Task: estimate the ML-r2SCAN+rVV10 with HSE06 band edges result for Al(111) on MgF2(101) (rutile structure).
Answer: Schottky barrier Φ_n 2.5 eV

Task: estimate the ML-r2SCAN+rVV10 with HSE06 band edges result for Bi(0001) on an YAlO3(001) substrate.
Answer: Schottky barrier Φ_n 3.8 eV

Task: estimate the ML-r2SCAN+rVV10 with HSE06 band edges result for RuAl(110) on a La-terminated La2SiO5(010) substrate.
Answer: Schottky barrier Φ_n 2.4 eV

Q: What does ML-r2SCAN+rVV10 with HSE06 band edges give for Cu(111) on a ThO2(111) substrate?
A: The Schottky barrier Φ_n is 2.6 eV.

Q: What does ML-r2SCAN+rVV10 with HSE06 band edges give for V(110) on ZnO(10−10) (wurtzite structure)?
A: The Schottky barrier Φ_n is -0.3 eV.

Task: estimate the ML-r2SCAN+rVV10 with HSE06 band edges result for Pt(111) on Na2O(111) (antifluorite structure).
Answer: Schottky barrier Φ_n 2.7 eV

Q: What does ML-r2SCAN+rVV10 with HSE06 band edges give for Rh(111) on a GaPO4(01−12) substrate?
A: The Schottky barrier Φ_n is 2.7 eV.

Task: estimate the ML-r2SCAN+rVV10 with HSE06 band edges result for CoAl(110) on La2SiO5(−101) (X1 oxyorthosilicate structure).
Answer: Schottky barrier Φ_n 2.7 eV

Task: estimate the ML-r2SCAN+rVV10 with HSE06 band edges result for Na(110) on a quartz-structured SiO2(0001) substrate.
Answer: Schottky barrier Φ_n 0.8 eV

Task: estimate the ML-r2SCAN+rVV10 with HSE06 band edges result for Pd(111) on a Hf-terminated SrHfO3(010) substrate.
Answer: Schottky barrier Φ_n 3.2 eV

Q: What does ML-r2SCAN+rVV10 with HSE06 band edges give for Cr(110) on a 4H-structured SiC(11−20) substrate?
A: The Schottky barrier Φ_n is 1.3 eV.

Q: What does ML-r2SCAN+rVV10 with HSE06 band edges give for Pb(001) on MgF2(110) (rutile structure)?
A: The Schottky barrier Φ_n is 2.3 eV.

Q: What does ML-r2SCAN+rVV10 with HSE06 band edges give for CuPd(110) on a SnO2(100) substrate?
A: The Schottky barrier Φ_n is -0.1 eV.

Task: estimate the ML-r2SCAN+rVV10 with HSE06 band edges result for Rh(001) on LaScO3(010) (orthorhombic perovskite structure).
Answer: Schottky barrier Φ_n 3.4 eV

Task: estimate the ML-r2SCAN+rVV10 with HSE06 band edges result for Zn(0001) on a polar orthorhombic hafnia-structured HfO2(100) substrate.
Answer: Schottky barrier Φ_n 1.4 eV

Q: What does ML-r2SCAN+rVV10 with HSE06 band edges give for Cu(001) on a rutile-structured SiO2(100) substrate?
A: The Schottky barrier Φ_n is 2.3 eV.